ML estimates.

According to ML-r²SCAN+rVV10 with HSE06 band edges, 1L WSi2N4 supported on Au(111) (remark: this method failed a lab check) has an electron barrier of 1.6 eV.
According to ML-r²SCAN+rVV10 with HSE06 band edges, 1L MoTe2 supported on VS2 (remark: this method failed a lab check) has an electron barrier of 1.3 eV.
According to ML-r²SCAN+rVV10 with HSE06 band edges, monolayer Bi2Se3 on Ta(111) (remark: this method failed a lab check) has an electron barrier of -0.4 eV.
According to ML-r²SCAN+rVV10 with HSE06 band edges, monolayer PtTe2 on VS2 (remark: this method failed a lab check) has an electron barrier of 0.9 eV.
According to ML-r²SCAN+rVV10 with HSE06 band edges, monolayer HfSe2 on Cu(110) (remark: this method failed a lab check) has an electron barrier of 0.2 eV.
According to ML-r²SCAN+rVV10 with HSE06 band edges, 1L GaSe supported on Ta2Se (remark: this method failed a lab check) has an electron barrier of 0.5 eV.
At the ML-r²SCAN+rVV10 with HSE06 band edges level, 1L MoTe2 supported on Pd(111) (remark: this method failed a lab check) shows an electron barrier of 0.9 eV.
At the ML-r²SCAN+rVV10 with HSE06 band edges level, 1L GeS supported on Os(10-10) (remark: this method failed a lab check) shows an electron barrier of 0.8 eV.
At the ML-r²SCAN+rVV10 with HSE06 band edges level, monolayer ZrSe3 on In(101) (remark: this method failed a lab check) shows an electron barrier of 0.4 eV.
At the ML-r²SCAN+rVV10 with HSE06 band edges level, 1L phosphorene supported on Cu3Au(111) (remark: this method failed a lab check) shows an electron barrier of 0.5 eV.
At the ML-r²SCAN+rVV10 with HSE06 band edges level, 1L GaS supported on NbC(100) (remark: this method failed a lab check) shows an electron barrier of 0.3 eV.
At the ML-r²SCAN+rVV10 with HSE06 band edges level, 1L antimonene supported on NiSi2(111) (remark: this method failed a lab check) shows an electron barrier of 0.9 eV.
At the ML-r²SCAN+rVV10 with HSE06 band edges level, 1L PtSe2 supported on Ni(111) (remark: this method failed a lab check) shows an electron barrier of 1.1 eV.
According to ML-r²SCAN+rVV10 with HSE06 band edges, 1L GeS supported on ZrTe2 (remark: this method failed a lab check) has an electron barrier of 1.8 eV.
According to ML-r²SCAN+rVV10 with HSE06 band edges, 1L SnO supported on In(001) (remark: this method failed a lab check) has an electron barrier of 1.7 eV.
At the ML-r²SCAN+rVV10 with HSE06 band edges level, 1L PtS2 supported on Nb(110) (remark: this method failed a lab check) shows an electron barrier of 1.9 eV.
At the ML-r²SCAN+rVV10 with HSE06 band edges level, 1L BiOI supported on Td-WTe2 (remark: this method failed a lab check) shows an electron barrier of -0.1 eV.
At the ML-r²SCAN+rVV10 with HSE06 band edges level, 1L phosphorene supported on 1T-TaS2 (remark: this method failed a lab check) shows an electron barrier of 1.2 eV.
At the ML-r²SCAN+rVV10 with HSE06 band edges level, 1L GeSe supported on Cu(110) (remark: this method failed a lab check) shows an electron barrier of 0.9 eV.
At the ML-r²SCAN+rVV10 with HSE06 band edges level, 1L MoS2 supported on ZrSiTe (remark: this method failed a lab check) shows an electron barrier of 0.8 eV.
At the ML-r²SCAN+rVV10 with HSE06 band edges level, 1L phosphorene supported on Bi(01-12) (remark: this method failed a lab check) shows an electron barrier of 0.5 eV.
According to ML-r²SCAN+rVV10 with HSE06 band edges, monolayer Sb2Te3 on Pd(110) (remark: this method failed a lab check) has an electron barrier of 0.1 eV.
At the ML-r²SCAN+rVV10 with HSE06 band edges level, monolayer PdSe2 on Rh(111) (remark: this method failed a lab check) shows an electron barrier of 1.0 eV.